These calculated values have been blurred a little, so none is exact

Crystal; Symmetry; System; Theory; Remark; Result
polar orthorhombic hafnia; Pca21; Ti–Sc defect pair (Ti(Hf)–Sc(Hf)); approximate HSE06 hybrid DFT; "some electrons of Sc_Hf–Ti_Hf(-6) may be the host's own; Sc_Hf–Ti_Hf(-6) may not be converged"; binding energy (positive if they attract) (Sc_Hf(-1) + Ti_Hf(-2) + 3 e⁻ → Sc_Hf–Ti_Hf(-6)) -0.37 eV
rutile SnO2; P42/mnm; Mg on Sn's site; approximate HSE06 hybrid DFT; -; transition level above valence band (-1/-2) 0.85 eV
rutile germania; -; vacancy–Si defect pair (V(Ge)–Si(Ge)); approximate HSE06 hybrid DFT; "Si_Ge–v_Ge(-4) may not be converged; Si_Ge–v_Ge can rearrange into a lower defect; v_Ge(-4) may not be converged; v_Ge can rearrange into a lower defect"; binding energy (positive if they attract) (Fermi level at the conduction band's bottom) 0.27 eV
yttrium oxyfluoride (YOF); R-3m; Pt(i) diffusion, rhombohedral, q=0; approximate r2SCAN meta-GGA; -; migration barrier (within the (0 0 1) plane) 1.4 eV
c-silicon; -; As–vacancy pair (E center) (V(Si)–As(Si)); approximate HSE06 hybrid DFT; -; binding energy (positive if they attract) (Fermi level at the valence band's top) 1.1 eV
4H-silicon carbide; P63mc; Si–Cl defect pair (Si(C)–Cl(C)); approximate HSE06 hybrid DFT; -; transition level above valence band (+2/+1) 2.03 eV
monoclinic zirconium dioxide; -; Sc–La defect pair (Sc(Zr)–La(Zr)); approximate HSE06 hybrid DFT; "the host may rearrange around La_Zr–Sc_Zr(+1); a lower state of La_Zr–Sc_Zr(+1) may be missing; the host may rearrange around La_Zr–Sc_Zr(0)"; transition level above valence band (+1/0) 0.64 eV
beta-gallium(III) oxide; -; N–C defect pair (N(O)–C(O)); approximate HSE06 hybrid DFT; -; binding energy (positive if they attract) (C_O(+3) + N_O(0) → C_O–N_O(+3)) 3.1 eV